Formula	Symmetry	Functional	ε″ (interband, 1 eV)
AlZnCoSn	F-43m	ML-r2SCAN meta-GGA	28.3
Ag2Rh2Mg	I-42d	ML-r2SCAN meta-GGA	44.6
Rh4Zn3	R-3m	ML-r2SCAN meta-GGA	43.6
Al11RuDy	C2/m	ML-r2SCAN meta-GGA	68
Sr2ZrCrSi2	I4mm	ML-r2SCAN meta-GGA	15.1
Pt3ScLa2Si4	P-4m2	ML-r2SCAN meta-GGA	23.0
In3Sc8N4	P63/mmc	ML-r2SCAN meta-GGA	23.6
Ag3Ga14Mg	P-3m1	ML-r2SCAN meta-GGA	84
InPt3Ir2	P4/mmm	ML-r2SCAN meta-GGA	60
Sn3Al4	I-43d	ML-r2SCAN meta-GGA	89
IrZr2Si	P21/m	ML-r2SCAN meta-GGA	30.0
Ga2RhSr2	C2/m	ML-r2SCAN meta-GGA	29.4
Y2PdSr3	P6/mmm	ML-r2SCAN meta-GGA	27.6
ScNiTe9Pt2	P-4m2	ML-r²SCAN+rVV10	36.9
Hf4MgLa2	Imm2	ML-r2SCAN meta-GGA	46.3
Al3PdNi2Hf3	P-62m	ML-r2SCAN meta-GGA	29.3